| Formula | Space group | Functional | Sunlight absorbed by an opaque piece [%] |
|---|---|---|---|
| Ir-Pt-Ni-Al compound IrPtNiAl | #99 | ML-r2SCAN | 35.1 |
| RhGa4 | I41/acd | ML-r2SCAN | 36.9 |
| Sc-Ti-Cu-Pt compound Sc14Ti2Cu8Pt3 | #99 | ML-r2SCAN | 42.1 |
| MgPd6Zn6 | P6/mmm | ML-r2SCAN | 30.3 |
| lanthanum nickel gold germanide La2Ni3AuGe4 | #115 | ML-r2SCAN | 44.6 |
| calcium strontium iridium silicide CaSrIr2Si4 | #36 | ML-r2SCAN | 46.5 |
| Mg-Nb-Ru-Rh compound MgNbRuRh | #216 | ML-r2SCAN | 42.3 |
| Ba2Pu2Sb2S | #139 | ML-r2SCAN+rVV10 | 65.9 |
| Cu-Zn compound CuZn2 | #71 | ML-r2SCAN | 21.0 |
| Fe2CoCu27Ge6 | P4/mmm | ML-r2SCAN | 28.4 |
| La2AlGa2 | P4/mbm | ML-r2SCAN | 41.3 |
| Ca-Sn-Ba-Pt compound Ca2Sn4BaPt3 | #157 | ML-r2SCAN | 43.8 |
| La-Al-Zn-Sn compound LaAlZnSn | #36 | ML-r2SCAN | 39.1 |
| YAl3CrRu2C2 | #87 | ML-r2SCAN | 46.7 |
| Y-Ti-Al-Ir compound Y2Ti4Al2Ir | #123 | ML-r2SCAN | 44.5 |
| Ag-Zr-Zn compound AgZr2Zn6 | #55 | ML-r2SCAN | 42.3 |